Surrogate-model predictions

compound, symmetry, case, theory, remark, result
bixbyite In2O3, -, nearest-neighbour configuration of Mo substituting for In and Si occupying one In site, ML-predicted HSE06, -, defect-pair binding energy for Mo_In(+2) + Si_In(+1) → Mo_In–Si_In(+3) -0.1 eV
ZrSiO4, -, "mobile interstitial Lu with charge +3, zircon-type", estimated r2SCAN, -, migration barrier 0.85 eV
zinc-blende GaP, -, nearest-neighbour pair of one F atom in place of a host P atom and O on the P sublattice, surrogate HSE06, -, association energy for F_P(+1) + O_P(+1) → F_P–O_P(+2) 0.32 eV
Ge, -, "Br(Ge) diffusing via V(Ge) in the -1 charge state, diamond-cubic", surrogate r2SCAN, -, migration barrier 1.34 eV
wurtzite ZnO, -, one O atom in place of a host Zn atom in the first coordination shell of the In_Zn substitutional defect, ML-predicted HSE06, -, defect-pair binding energy for In_Zn(+1) + O_Zn(0) → In_Zn–O_Zn(+1) 0.48 eV
monoclinic HfO2, P21/c, Mg-on-Hf substitution next to the Fe_i defect, surrogate HSE06, -, binding energy (positive if they attract) (Fermi level at the conduction band's bottom) 0.17 eV
Cu2O, Pn-3m, Sb on Cu's site next to interstitial C, estimated HSE06, -, reaction energy gain for Sb_Cu(0) + C_i(0) → Sb_Cu–C_i(0) 1.95 eV
4H-SiC, P63mc, gallium at a silicon site beside substitutional arsenic on the carbon sublattice, estimated HSE06, -, binding energy (positive if they attract) (As_C(+1) + Ga_Si(-1) → As_C–Ga_Si(0)) 0.56 eV
HfZrO4, Pc, "Be occupying one Zr site immediately neighbouring one Y atom in place of a host Hf atom, an ordered alloy", ML-estimated HSE06, -, neutral binding energy 1.45 eV
TiO2, I41/amd, "vacancy-mediated beryllium diffusion, anatase, on Ti's site, paired with a vacancy of Ti, charge -6", ML-predicted r2SCAN, -, migration barrier 1.91 eV
silicon, -, substitutional sulfur on the silicon sublattice next to interstitial lithium, ML-HSE06, -, energy gain upon S_Si(0) + Li_i(+1) + e⁻ → S_Si–Li_i(0) 0.78 eV
Al2O3, -, "Lu in interstitial configuration in the +3 charge state, corundum", ML-predicted HSE06, -, kinetic barrier to long-range diffusion 3.99 eV
rock-salt MgO, -, P_Mg-Co_i complex, surrogate HSE06, shallow levels aren't counted, ε(+4/+3) − E_V 2.15 eV
zinc-blende InP, F-43m, O_i defect directly beside the As-on-P substitution, ML-estimated HSE06, -, pair binding energy (As_P(0) + O_i(0) → As_P–O_i(0)) 0.06 eV
Si3N4, P63/m, "migration of interstitial Zn, β-phase, charge 0", ML-estimated r2SCAN, -, energy barrier for diffusion (excluding formation) 0.1 eV
β-Ga2O3, C2/m, P occupying one O site in the first coordination shell of Ni at a site normally held by Ga, estimated HSE06, -, energy released by the reaction Ni_Ga(-1) + P_O(+1) → Ni_Ga–P_O(0) 1.09 eV